* amorphous Zn0.57In0.28Hf0.11Al0.04O1.27: ML-r2SCAN+rVV10 (remark: a learned potential made the glass) E-modulus 104 GPa
* amorphous aluminum lanthanum oxynitride (La/(Al+La) = 0.18, N/(N+O) = 0.46): ML-r2SCAN+rVV10 (remark: a learned potential made the glass) E-modulus 151 GPa
* amorphous Sb20Se63Te17: ML-r2SCAN+rVV10 (remark: a learned potential made the glass) E-modulus 18.0 GPa
* amorphous Si0.19Sb0.26Te0.55: ML-r2SCAN+rVV10 (remark: a learned potential made the glass) E-modulus 19.6 GPa